orthorhombic B5Ti4Zr in Cmcm by ML-r2SCAN → predicted band gap 0.00 eV
PtSi on Ge(110) by ML-r2SCAN → interface energy 0.63 J/m²
tetragonal O2Ti in P42/nmc, O_i, in the growth limit that most favours this defect by ML-r2SCAN with HSE06 band edges (remark: further charges may be stable) → formation energy with Fermi level in mid gap 2.67 eV
orthorhombic Ag2BaSnSe4 (010) contacted by face-centered cubic Pt (111) by ML-r2SCAN+rVV10 with HSE06 band edges (remark: this method failed a lab check) → electron barrier 0.95 eV
cubic K4Np3O12Pr in Im-3m by ML-r2SCAN (remark: 4f levels left out) → predicted band gap 1.00 eV
monoclinic CuF8In2 in C2/m by ML-r2SCAN and HSE06 → static dielectric constant 7.1
triclinic GeSi2SrY2Zn2 in P1 by ML-HSE06 → predicted band gap 0.00 eV
cubic MgSe (100)/orthorhombic SrH2 (001) interface by ML-r2SCAN+rVV10 with HSE06 band edges → valence offset (film less substrate) 1.17 eV
F-43m ZnS(100) on Fm-3m PbSe(100) by ML-r2SCAN+rVV10 with HSE06 band edges → valence offset (film less substrate) -1.12 eV
a-SiO2/(Lu,P)O_x/a-HfO2 (Lu:P = 75:25 in the interlayer) by ML-r2SCAN (remark: a learned potential made the glass; this method failed a lab check; the HfO2 is largely crystalline) → threshold shift -0.247 V
monoclinic Ce2Na3PuS6 in C2/m, Cr_Na by ML-HSE06 (remark: further charges may be stable) → transition level above valence band (0/-1) 2.41 eV
non-crystalline Mo58Si33Cu9 by ML-r2SCAN (remark: a learned potential made the glass) → formation energy -0.05 eV/atom